Surrogate-model predictions for real and hypothetical materials.

With ML-r²SCAN, we obtain for monoclinic TcNaRbF6 in #5 a static dielectric constant of 5.12.